| Compound | Symmetry | Functional | Remark | Result |
|---|---|---|---|---|
| hexagonal YSi2(10-10) deposited on trigonal SrMg2Bi2(0001) | - | ML-r²SCAN+rVV10 | this method failed a lab check | work of separation 0.82 J/m² |
| amorphous Ge0.29As0.15Te0.51Se0.05 | - | ML-r²SCAN+rVV10 | a learned potential made the glass | density 5.24 g/cm³ |
| francium potassium hydride FrK3H4 | No. 139 | ML-r²SCAN+rVV10 | - | electron effective mass 0.53 electron masses |
| P-3m1 MgBr2(0001) on I-42d AgGaSe2(110) | - | ML-r²SCAN+rVV10 with HSE06 band edges | - | valence offset (film less substrate) -1.94 eV |
| ordered Mg0.8Zn0.2S | No. 36 | ML-r²SCANh | - | electronic permittivity 3.96 |
| CdSe–Hg0.4375Mg0.5625Se heterointerface, (110) orientation, at the in-plane lattice constant of InP | - | ML-HSE06+SOC | this method failed a lab check | hole barrier from the first layer into the second 0.16 eV |
| aluminum fluoride AlF3 | No. 167 | ML-HSE06+D3 | - | estimated band gap 10.44 eV |
| Ni2MnO4 | Fd-3m | ML-HSE06 | - | estimated band gap 1.67 eV |